Estimated by a model fitted to DFT

ML-estimated r2SCAN gives interstitial Lu atoms with charge +1 in rutile GeO2 a diffusion barrier of 1.56 eV.